- Sr₄Zr₃TiO₁₂ [P4/mmm], O-site Cl, growth conditions giving the lowest defect formation energy: ML-r2SCAN with HSE06 band edges (remark: further charges may be stable) formation energy (E_F = E_g/2) 0.1 eV
- ZnAl₂SiAs₄ [I4̄2m], Si-site P, growth conditions giving the lowest defect formation energy: ML-r2SCAN with HSE06 band edges (remark: further charges may be stable) formation energy (E_F = E_g/2) 1.2 eV